Machine-learning estimates, not calculations

formula	method	work of separation [J/m²]
Fe3Al2Si4(001)/TiIr3(110) junction	surrogate r2SCAN+rVV10	5.33